1. H8C6BrN3O2 in P1: ML-r2SCAN+rVV10 effective mass of a hole (m*h) 6 m₀
2. iodine in hexagonal close-packed cobalt at 400 K: ML-r2SCAN meta-GGA grain boundary segregation free energy -1.2 eV
3. crystalline Ti3Hf on amorphous HfO2: ML-r2SCAN meta-GGA (remark: a learned potential made the glass) rigid work of separation 4.4 J/m²
4. Ba2PBr(10-14) in R-3m, rhombohedral: ML-r2SCAN meta-GGA ionization energy 3.3 eV
5. Mg3Ga2Sn2 in C2/m: ML-r2SCAN meta-GGA bulk elastic modulus 49 GPa
6. SrZn3Al2 in Cmcm, orthorhombic: ML-r2SCAN meta-GGA predicted VBM–CBM gap 0.0 eV
7. tantalum(110)/zinc oxide (10−10): ML-r2SCAN+rVV10 (remark: this method failed a lab check) work of separation 2.8 J/m²
8. Ga0.1875Al0.8125As–AlP0.375As0.625 heterointerface grown on AlAs0.5P0.5(110): ML-HSE06 + spin-orbit coupling (remark: this method failed a lab check) valence band lineup (first layer measured from the second layer) 0.4 eV